ML estimates for known or invented materials (not calculations)

ML-r2SCAN gives Sc4MgSb3 in #123 a r.m.s. Fermi speed of 3.69 ×10⁵ m/s. ML-r2SCAN+rVV10 gives Ti2NbS6 in #12 a r.m.s. Fermi speed of 3.88 ×10⁵ m/s. ML-r2SCAN predicts that CeCr2BrO8 in Cmmm has a r.m.s. Fermi speed of 2.03 ×10⁵ m/s. ML-r2SCAN gives Ta2Mn2Ga2N in #12 a r.m.s. Fermi speed of 3.28 ×10⁵ m/s.